Predictions of a model fitted to DFT for known or invented materials:

## NiPtFeF6 (P42nm), absolute temperature 300 K
ML-r2SCAN+U results
anharmonic phonon linewidth as a percentage of phonon frequency (weighted by heat capacity): 2.73

## Al2TlCr2InFe2O12 (R3), absolute temperature 300 K
ML-r2SCAN+U results
anharmonic phonon linewidth as a percentage of phonon frequency (weighted by heat capacity): 1.66

## SrUZn5B2O12 (P42/mnm), absolute temperature 300 K
ML-DFT (r2SCAN) results
anharmonic phonon linewidth as a percentage of phonon frequency (weighted by heat capacity): 3.87

## Ga2O2(SeO3) (Pbcm), at 300 K
ML-DFT (r2SCAN) results
anharmonic phonon linewidth as a percentage of phonon frequency (weighted by heat capacity): 2.57

## MgCoOS (P-1), absolute temperature 300 K
ML-DFT (r2SCAN) results
anharmonic phonon linewidth as a percentage of phonon frequency (weighted by heat capacity): 2.08

## CeAgTeS (Cmm2), absolute temperature 300 K
ML-r2SCAN+rVV10 results
anharmonic phonon linewidth as a percentage of phonon frequency (weighted by heat capacity): 5.18

## vanadium phosphorus triselenide (VPSe3) (C2/m), absolute temperature 300 K
ML-r2SCAN+rVV10 results
anharmonic phonon linewidth as a percentage of phonon frequency (weighted by heat capacity): 1.08

## HgMg3O4 (Pmn21), at 300 K
ML-DFT (r2SCAN) results
anharmonic phonon linewidth as a percentage of phonon frequency (weighted by heat capacity): 1.06

## Zn2CoCr3S8 (R-3m), at 300 K
ML-DFT (r2SCAN) results
anharmonic phonon linewidth as a percentage of phonon frequency (weighted by heat capacity): 0.52

## Zn4Al6O12Te (I-43m), absolute temperature 300 K
ML-DFT (r2SCAN) results
anharmonic phonon linewidth as a percentage of phonon frequency (weighted by heat capacity): 1.05

## clinopyroxene CaCoGe2O6, absolute temperature 300 K
ML-r2SCAN+U results
anharmonic phonon linewidth as a percentage of phonon frequency (weighted by heat capacity): 1.91

## AgSc5Se8 (F-43m), absolute temperature 300 K
ML-r2SCAN+rVV10 results
anharmonic phonon linewidth as a percentage of phonon frequency (weighted by heat capacity): 1.85

## AgHg2InTe4 (I-42m), absolute temperature 300 K
ML-r2SCAN+rVV10 results
anharmonic phonon linewidth as a percentage of phonon frequency (weighted by heat capacity): 6.59

## Hf2N2O (Immm), absolute temperature 300 K
ML-DFT (r2SCAN) results
anharmonic phonon linewidth as a percentage of phonon frequency (weighted by heat capacity): 1.44

## C8H5F3OS (P21/c), absolute temperature 300 K
ML-r2SCAN+rVV10 results
anharmonic phonon linewidth as a percentage of phonon frequency (weighted by heat capacity): 4.62

## La2O3 (Ia-3), at 300 K
ML-DFT (r2SCAN) results
anharmonic phonon linewidth as a percentage of phonon frequency (weighted by heat capacity): 2.34